| Compound | Functional | Remark | Elastic modulus (E) [GPa] |
|---|---|---|---|
| amorphous As37Se54S9 | ML-r²SCAN+rVV10 | a learned potential made the glass | 15 |
| glassy Hf–Ba–Sc–O (22 at.% Hf, 14.6 at.% Ba, 1.9 at.% Sc and 61.5 at.% O) | ML-r²SCAN+rVV10 | a learned potential made the glass | 78 |
| amorphous Zr43C36Zn21 oxynitride with 27% N | ML-r²SCAN+rVV10 | a learned potential made the glass | 107 |
| glassy Sr–Zr–Al–O (20.4 at.% Sr, 12.1 at.% Zr, 9.2 at.% Al and 58.3 at.% O) | ML-r²SCAN+rVV10 | a learned potential made the glass | 78 |
| glassy In–Ti–Sn–O (25.6 at.% In, 9 at.% Ti, 3 at.% Sn and 62.4 at.% O) | ML-r²SCAN+rVV10 | a learned potential made the glass | 112 |
| glassy GeAsTeSe (atomic ratio Ge:As:Te:Se = 20:13:18:49) | ML-r²SCAN+rVV10 | a learned potential made the glass | 16 |
| glassy ZrMoNiN (atomic ratio Zr:Mo:Ni:N = 64:17:11:8) | ML-r2SCAN | a learned potential made the glass; the modulus is about 15% above a fully relaxed glass's | 91 |
| glassy Ta–Si–O (19.5 at.% Ta, 10.5 at.% Si and 69.9 at.% O) | ML-r²SCAN+rVV10 | a learned potential made the glass | 79 |
| amorphous Ta75S16Si9 oxide | ML-r²SCAN+rVV10 | a learned potential made the glass | 79 |
| glassy Hf–Ti–Si–O (16.3 at.% Hf, 14.3 at.% Ti, 2.7 at.% Si and 66.7 at.% O) | ML-r²SCAN+rVV10 | a learned potential made the glass | 129 |
| glassy LiSbSe (atomic ratio Li:Sb:Se = 4:70:26) | ML-r²SCAN+rVV10 | a learned potential made the glass | 28 |
| glassy GeTeSe (atomic ratio Ge:Te:Se = 63:22:15) | ML-r²SCAN+rVV10 | a learned potential made the glass | 42 |